# Neural-network predictions for possibly hypothetical materials (not first-principles results)

* Mg6Se5S (space group No. 12), fluorine-on-sulfur substitution: ML-HSE06 hybrid DFT (remark: further charges may be stable) transition level below conduction band (+1/0) 0.00 eV
* Sb3Mn2Ag (space group No. 123): ML-r2SCAN meta-GGA volume 21.7 Å³/atom
* SnSb2O6 (space group No. 162), evaluated at temperature T = 300 K: ML-r2SCAN+U frequency below which heat is carried (50%) 85.7 cm-1
* LaRhPbF8 (space group Pnna): ML-r2SCAN meta-GGA mean longitudinal polar phonon 33.2 meV
* Fr2YbAgF6 (space group Fm-3m): ML-r2SCAN meta-GGA net magnetic moment 0.049 μB/atom
* 43.2La2O3·29.7Al2O3·19.8SrO·7.2Ta2O5 glass: ML-r2SCAN+rVV10 (remark: a learned potential made the glass) mean coordination of the cations 5.87
* Zr3Ca2Ba (space group No. 123): ML-r2SCAN meta-GGA reflectance (450 nm) 53.6 %
* AlAg7 (space group No. 225): ML-r2SCAN meta-GGA interband ε2 (1.25 eV) 13.8
* AlAu3La (space group No. 107): ML-r2SCAN meta-GGA reflectance (dip in reflectance) 47.8 %
* V3Y2Rb3O12 (space group No. 15): ML-DD-r2SCANH with spin-orbit coupling excess of the least direct gap over the band gap by DD-r2SCANH 0.017 eV
* CdO(100) [Fm-3m] deposited on Ge(110) [Fd-3m]: ML-r2SCAN+rVV10 with HSE06 band edges conduction offset (film less substrate) -1.68 eV
* Ni2NdSi2 (space group No. 70): ML-r2SCAN meta-GGA elastic constant (C66) 45.8 GPa